Estimates, from a fitted model

Columns: ML-estimated melting temperature [K]; ML-estimated thermal conductivity [W/(m K)]; ML-estimated modulus of elasticity [GPa]
EuAu is 1400 14.9 52
Cs0.72K0.28Cl is 890 0.79 22.9
Cu0.8Ag0.2I is 820 0.77 34.1
Y2Ge is 2200 3.76 112
EuHO is 1400 3.27 86
Rb2Si2MoO8 is 1200 1.92 66
GdCs3I6 is 910 0.54 13.7
MoBr2 is 770 1.74 20.5
Ru2Ge is 1700 7.3 232
CeGa is 1500 5.1 79
HgAg2GeS4 (Pmn21) is 1100 0.491 45.3
AuI3 is 500 0.71 18.5
Mg3Sb1.98Te0.02 is 1300 1.59 39.9
EuF6Rb3 is 1200 1.56 39.1
Pd3Ca is 1600 47.3 115
PtCd2 (I4/mcm) is 1100 73 84
CsMgFeF6 is 1100 2.19 65
ZnBa is 880 19.6 31.8
WCuS4 is 980 4.74 45.7
CuNb2 is 1600 28.4 170
SrNi2 is 1200 19.1 83
Rb3TbCl6 is 1100 0.86 19.8
Au2Yb4O9 is 2000 3.37 153
GaBrO is 1000 4.62 46.3
Tm0.96Dy0.04 is 1700 10.4 71
Li3SmP2 is 1600 3.06 111
Nd4Rb14O13 (P21/c) is 1200 1.02 35.8
Ce26GdIn9Fe10 is 930 0.85 54
LuAl (Fm-3m) is 1500 18.5 99
Pd3W is 1800 32.5 267
In4O3 is 1100 2.65 81
CrGdSe3 is 1600 1.50 93